Estimated by a model fitted to DFT

{"formula": "tetragonal Cu2CdSiTe4(110) grown on rhombohedral AlF3(11-20)", "xc": "ML-r²SCAN+rVV10", "W_sep [J/m²]": 0.24}
{"formula": "cubic V3Sb(111) grown on trigonal La2O3(0001)", "xc": "ML-r²SCAN+rVV10", "remark": "this method failed a lab check: work of separation", "W_sep [J/m²]": 2.63}